- Be$_{3}$Mg$_{2}$K$_{2}$Br$_{12}$ [P2$_{1}$3]: ML-r²SCAN electronic contribution to the dielectric constant from r2SCAN 2.94
- Tl2Ag4SeS8 [P-1]: ML-r²SCAN electronic contribution to the dielectric constant from r2SCAN 8.9
- Zn2As3O8 [P1]: ML-HSE clamped-ion dielectric permittivity ε(∞) 3.32
- K2BaNaTiGaF12 [P2/c]: ML-HSE clamped-ion dielectric permittivity ε(∞) 2.11
- Cu10Te4S13 [Cm]: ML-r²SCAN and PBEsol clamped-ion dielectric permittivity ε(∞) 16.6
- LaYO2Cl2 [P4mm]: ML-r²SCAN clamped-ion dielectric permittivity ε(∞) 4.04
- Pb4OBr6 [P63mc]: ML-r²SCAN+rVV10 and HSE06 clamped-ion dielectric permittivity ε(∞) 5.06
- AuCaO$_{2}$ [C2/m]: ML-r²SCANh clamped-ion dielectric permittivity ε(∞) 5.52
- double perovskite strontium yttrium tantalate: ML-r²SCAN electronic contribution to the dielectric constant from r2SCAN 4.04
- BSbTe3 [R3m]: ML-r²SCAN electronic contribution to the dielectric constant from r2SCAN 17.8
- NbCa$_{2}$BO$_{6}$ [P2$_{1}$]: ML-r²SCAN+U and HSE06 clamped-ion dielectric permittivity ε(∞) 3.51
- MgF$_{4}$ [Fdd2]: ML-PBEsol+U clamped-ion dielectric permittivity ε(∞) 2.42